In place of calculations or measurements, all entries below give a machine-learned model's estimate of what the named method would yield. Some random noise has been added.

This section concerns a layer of CuZn(110) on a substrate of TaSi2(11-21) (C40 structure) with a sheet density of 1.3e15 H atoms per cm² sandwiched between them (remark: not checked against measurements), whose relaxed work of separation in surrogate r2SCAN is 1.0 J/m2.
Note on the B interstitial where Ta2Si meets Si(001) (remark: an idealized interface): interfacial segregation energy (energy at the preferred interface site, taking the semiconductor interior as zero) with surrogate r2SCAN is -3.98 eV.
Based on surrogate HSE06, the neutral-state binding energy for the nearest-neighbour configuration of an extra Ru atom between lattice sites and Cu at a site normally held by Si in SiGe, ordered as zinc blende (the real alloy is random) is estimated at about 1.6 eV.
In this work, the defect binding energy (pair and separate parts all uncharged, positive means bound) for interstitial Al with Nb occupying one Ga site as its nearest neighbour in GaSb (F-43m) at the surrogate HSE06 level is 1.31 eV.
Surrogate HSE06 pair dissociation energy (energy needed to split the neutral pair into isolated neutral defects) for a single Sc atom replacing Ge and the Ru_i defect side by side in SiGe: 2.0 eV.
